# Approximate values from a learned model for known or invented materials (not simulated directly)

With ML-r²SCAN with hybrid band edges, we obtain for a Ge channel with a Si₀.₉Ba₀.₁O₁.₉ dielectric (remark: a learned potential made the glass; this method failed a lab check) a conduction band offset (barrier for electrons) of 3.9 eV.

With ML-r²SCAN with hybrid band edges, we obtain for amorphous SmScO3 on monolayer MoSe2 (remark: a learned potential made the glass; this method failed a lab check; 4f levels left out) a conduction band offset (barrier for electrons) of 2.9 eV.

Calculations on a 4H-SiC channel with a Ta₀.₆P₀.₄O₂.₅ dielectric with ML-r²SCAN with hybrid band edges (remark: a learned potential made the glass; this method failed a lab check) yield a conduction band offset (barrier for electrons) of 1.2 eV.

Calculations on amorphous LaSmO3 on monolayer WS2 with ML-r²SCAN with hybrid band edges (remark: a learned potential made the glass; this method failed a lab check; 4f levels left out) yield a conduction band offset (barrier for electrons) of 3.2 eV.

With ML-r²SCAN with hybrid band edges, we obtain for a 4H-SiC channel with a Ba₀.₇Ta₀.₃O₁.₄₅ dielectric (remark: a learned potential made the glass; this method failed a lab check) a conduction band offset (barrier for electrons) of 0.0 eV.

With ML-r²SCAN with hybrid band edges, we obtain for a ML MoS₂ channel with a Hf₀.₈P₀.₂O₂.₁ dielectric (remark: a learned potential made the glass; this method failed a lab check) a conduction band offset (barrier for electrons) of 2.4 eV.

With ML-r²SCAN with hybrid band edges, we obtain for a Si channel with a HfₓSi₁₋ₓO₂ (x = 0.7) dielectric (remark: a learned potential made the glass; this method failed a lab check) a conduction band offset (barrier for electrons) of 1.8 eV.

Calculations on a GaN channel with a Si₀.₇La₀.₃O₁.₁₃N₀.₄₈ dielectric with ML-r²SCAN with hybrid band edges (remark: a learned potential made the glass; this method failed a lab check) yield a conduction band offset (barrier for electrons) of 2.6 eV.

With ML-r²SCAN with hybrid band edges, we obtain for a ML WS₂ channel with a Si₀.₉La₀.₁O₁.₉₅ dielectric (remark: a learned potential made the glass; this method failed a lab check) a conduction band offset (barrier for electrons) of 2.7 eV.

With ML-r²SCAN with hybrid band edges, we obtain for a 4H-SiC channel with a Ti₀.₉P₀.₁O₂.₀₅ dielectric (remark: a learned potential made the glass; this method failed a lab check) a conduction band offset (barrier for electrons) of -0.2 eV.

Calculations on amorphous Nb0.5La0.5O1.22Ga0.52 on GaN with ML-r²SCAN with hybrid band edges (remark: a learned potential made the glass; this method failed a lab check) yield a conduction band offset (barrier for electrons) of 1.0 eV.

Calculations on a GaAs channel with a Tb₀.₇Hf₀.₃ON₀.₄₃ dielectric with ML-r²SCAN with hybrid band edges (remark: a learned potential made the glass; this method failed a lab check; 4f levels left out) yield a conduction band offset (barrier for electrons) of 1.4 eV.

With ML-r²SCAN with hybrid band edges, we obtain for an InAs channel with a Mg₀.₈Dy₀.₂O₁.₁ dielectric (remark: a learned potential made the glass; this method failed a lab check; 4f levels left out) a conduction band offset (barrier for electrons) of 2.9 eV.

Calculations on a 4H-SiC channel with a Mg₀.₉Ta₀.₁O₀.₇N₀.₃ dielectric with ML-r²SCAN with hybrid band edges (remark: a learned potential made the glass; this method failed a lab check) yield a conduction band offset (barrier for electrons) of -0.6 eV.

With ML-r²SCAN with hybrid band edges, we obtain for a ML MoS₂ channel with a Hf₀.₈Al₀.₂O₁.₉ dielectric (remark: a learned potential made the glass; this method failed a lab check) a conduction band offset (barrier for electrons) of 2.4 eV.

Calculations on a 4H-SiC channel with a Ta₂O₅ dielectric with ML-r²SCAN with hybrid band edges (remark: a learned potential made the glass; this method failed a lab check) yield a conduction band offset (barrier for electrons) of 0.4 eV.

With ML-r²SCAN with hybrid band edges, we obtain for amorphous Sc0.6Ca0.4O1.3 on Ge (remark: a learned potential made the glass; this method failed a lab check) a conduction band offset (barrier for electrons) of 2.7 eV.

With ML-r²SCAN with hybrid band edges, we obtain for a Ge channel with a Si₀.₈Al₀.₂O₁.₆₃N₀.₁₈ dielectric (remark: a learned potential made the glass; this method failed a lab check) a conduction band offset (barrier for electrons) of 4.1 eV.

Calculations on a 4H-SiC channel with a Ga₀.₆Al₀.₄O₁.₅ dielectric with ML-r²SCAN with hybrid band edges (remark: a learned potential made the glass; this method failed a lab check) yield a conduction band offset (barrier for electrons) of -0.5 eV.

With ML-r²SCAN with hybrid band edges, after melting in r²SCAN, we obtain for an InGaAs₂ channel with a HfSiO₄ dielectric (remark: this method failed a lab check) a conduction band offset (barrier for electrons) of 3.7 eV.

Calculations on a ML MoSe₂ channel with a Ti₀.₈Lu₀.₂O₁.₉ dielectric with ML-r²SCAN with hybrid band edges (remark: a learned potential made the glass; this method failed a lab check) yield a conduction band offset (barrier for electrons) of 0.4 eV.

With ML-r²SCAN with hybrid band edges, we obtain for a SiGe channel with a Pb₀.₈Be₀.₂O₁.₈ dielectric (remark: a learned potential made the glass; this method failed a lab check) a conduction band offset (barrier for electrons) of 0.4 eV.

With ML-r²SCAN with hybrid band edges, we obtain for a ML MoS₂ channel with a TiₓSi₁₋ₓS₂ (x = 0.7) dielectric (remark: a learned potential made the glass; this method failed a lab check) a conduction band offset (barrier for electrons) of 0.8 eV.

Calculations on amorphous B1O1.09N0.27 on monolayer WSe2 with ML-r²SCAN with hybrid band edges (remark: a learned potential made the glass; this method failed a lab check) yield a conduction band offset (barrier for electrons) of 2.6 eV.